Wherever a method is named below, the value is a machine-learned estimate of what it would give, not a calculation or measurement. Some random noise has been added.

The table lists the ML-estimated HSE06 binding energy (separated minus paired, all defects neutral) for the nearest-neighbour configuration of a single Y atom replacing Zn and the Cl-on-S substitution in ZnS as about 0.4 eV.
According to ML-estimated HSE06, the defect-pair binding energy (all species neutral, positive for attraction) for the C-on-O substitution in the first coordination shell of substitutional Se on the O site in quartz-type GeO2 equals 1.37 eV.
ML-estimated HSE06 puts the pair dissociation energy (energy needed to split the neutral pair into isolated neutral defects) for the nearest-neighbour configuration of the vanadium-on-W substitution and the Se vacancy in monolayer WSe2 at 0.33 eV.
Question: For a complex of one N atom in an interstitial position and Br on the P sublattice at nearest-neighbour separation in GaP, what is the neutral complex binding energy in ML-estimated HSE06? Answer: 1.7 eV.
For the binding energy (neutral pair relative to its separate neutral parts, positive if bound) for the As monovacancy and one O atom in place of a host As atom side by side in AlAs (F-43m), the ML-estimated HSE06 value is about 1.1 eV.
With the ML-estimated HSE06 functional, the binding energy (drop in energy from two distant neutral defects to one neutral pair) for the W_Hf substitutional defect as a nearest neighbour of a vacant Zr site in Hf0.5Zr0.5O2 in hafnia's polar orthorhombic form, with Hf and Zr in alternate (001) planes works out to about 2.7 eV.
At the ML-estimated HSE06 level, the neutral-state binding energy for a pair of adjacent defects in wurtzite GaN comprising Be occupying one Ga site and one Sr atom in place of a host Ga atom is 0.7 eV.
This section concerns substitutional Sn on the Zn site and the Ag_i defect in adjacent positions in the ZnTe (F-43m) lattice, whose pairing energy (isolated neutral defects minus neutral pair, positive if bound) in ML-estimated HSE06 is 0.7 eV.
